Predictions of a model fitted to DFT

CuCoSe2 (space group I-42d), neutral missing selenium atom (v_Se), Se-rich by ML-r2SCAN => formation energy E_f 2.7 eV
WIr/indium arsenide (001) by ML-r2SCAN => interfacial energy 1.3 J m-2
P63/mmc Re(0001) on Pbca PdSe2(001) by ML-r²SCAN+rVV10 with HSE06 band edges (remark: this method failed a lab check) => electron barrier height 0.4 eV
non-crystalline Te60Ge17Se17Sb6 by ML-r²SCAN with HSE06's shift (remark: a learned potential made the glass; this method failed a lab check) => predicted Tauc band gap 0.7 eV
CaMg5Pt2 (space group Immm) by ML-r2SCAN => unscreened plasma frequency 5.3 eV
interface of gallium arsenide with Ga0.5625In0.4375As, pseudomorphic on In0.1875Al0.8125P(001) by ML-HSE06 + spin-orbit coupling (remark: this method failed a lab check) => CBM of In0.4375Ga0.5625As relative to GaAs -0.4 eV
Cmcm SrSn(010)/P-3m1 tin diselenide (0001) interface by ML-r²SCAN+rVV10 (remark: this method failed a lab check) => work per unit area to separate the interface into two free surfaces 1.2 J m-2
TiGeO4 (space group I41/amd) by ML-r2SCAN => predicted bandgap energy 3.1 eV
VMoIr7Pt7(111) surface (space group Fm-3m) by an ML model of the study of adsorption in HSE06+D4 (starting from r²SCAN's structures) => energy change on oxygen adsorption using the HSE06 hybrid functional with Grimme's D4 dispersion -0.4 eV
HgS2 (space group Pnnm), Br on S's site, in the growth that favours it most by ML-r²SCAN+rVV10 with HSE06 band edges (remark: further charges may be stable) => defect formation energy at mid-gap 1.1 eV
YCu2/aluminum antimonide (110) by ML-r2SCAN => interfacial energy -0.3 J m-2
amorphous Si54Ca24Al22 oxynitride with 42% N by ML-r2SCAN (remark: a learned potential made the glass) => DC dielectric constant 9